Every entry in this file is a machine-learned estimate of what the listed functional would return, not a calculated or measured result. Some random noise has been added.

We report the estimated DFT-r2SCAN relaxed work of separation for Ni2B(101) covered first with 1.4e15 atoms/cm² of Cl and then with Pt(111) (remark: not checked against measurements) as about 1.3 J/m2.
The estimated DFT-r2SCAN prediction for the relaxed separation work (lower of the values for leaving the impurity on the film or on the substrate) of Au(111) on B-terminated ReB2(0001) with C at a coverage of 1/4 ML where the two meet (remark: not checked against measurements) is 0.5 J/m2.
Based on estimated r2SCAN+rVV10, the interfacial work of separation (both surfaces relaxed, impurity retained by the one that binds it more strongly) for an overlayer of K(110) on Ti-terminated Ti2AlN(0001) with 1/2 ML of Cr at the buried interface (remark: this method has passed no lab check, and failed one on pairs that react) is estimated at 1.08 J/m2.
According to estimated DFT-HSE06, the binding energy of the complex for neutral defects (> 0 is attractive) for the Zr-In pair (Zr_C–In_C) in cubic carbon (Fd3̄m) equals 0.41 eV.
Turning to a single Ru interstitial sitting between the Lu0.8Ti0.2O1.6 film and the Si(001) surface (remark: an idealized interface; a learned potential made the glass), the estimated DFT-r2SCAN interfacial dopant segregation energy amounts to 0.04 eV.
For the interface between NiAl(110) and N-terminated Ta2N(-12-11) containing 3.9 atoms of F per square nanometre (remark: this method has passed no lab check, and failed one on pairs that react), we find the estimated r2SCAN+rVV10 relaxed film-substrate work of separation to be about 1.6 J/m2.
Going by estimated DFT-HSE06, the binding energy (positive if they attract) (between neutral defects) for a nearest-neighbor Alᵢ–Ti_{Ga} pair in indium gallium zinc oxide (InGaZnO₄) (P2/m, chemically ordered alloy) should be -0.62 eV.
Note on a vacant site bordered by one As and three Be in substitutional positions in diamond cubic Si (Fd-3m): total complex binding energy (summed formation energies of the neutral constituents minus that of the neutral cluster) with estimated DFT-HSE06 is 6.5 eV.
In estimated DFT-r2SCAN, the work of separation associated with C49-structured TiSi2(010) coated with Al3Sc(111), with 1/4 ML of Cl at the boundary (remark: not checked against measurements) is 0.7 J/m2.
Result for Ru at an interstitial site at the TiSe/Si(001) interface (remark: an idealized interface), estimated DFT-r2SCAN level, segregation energy per dopant atom: -1.2 eV.
The predicted E_bind (positive if bound) for neutral defects for a vacancy of O next to Ag on Al's site in α-Al2O3 (R-3c), using estimated DFT-HSE06, is about 6.8 eV.
This section concerns the H_i defect placed at the Zr2Si (relaxed from COD 2310931)-on-Ge(001) interface (remark: an idealized interface), whose energy of segregation (dopant at the optimal interface site minus dopant in the semiconductor) in estimated DFT-r2SCAN is -1.6 eV.
The short answer is that the estimated DFT-HSE06 complex binding energy (neutral defects, isolated defects minus complex) for a defect pair of a lithium dopant on a hafnium site and an oxygen-site vacancy (LiHf–VO) in monoclinic HfO2 is about 7.03 eV.
For Co(0001) on ScPO4(100) with Cl at a coverage of 0.36 ML where the two meet (remark: this method failed a lab check: a work of adhesion's change between two substrates), the estimated r2SCAN+rVV10 film-substrate work of separation (including relaxation, with the impurity remaining on the surface where it is more stable) is 0.48 J/m2.
